Estimates, from a fitted model

By comparison, the ML-estimated melting point of Co3 Hf1 is 1900 K.

In what follows, the ML-estimated temperature of fusion of In1 Rh2 Sb1 (I4/mmm) is taken as 1900 K.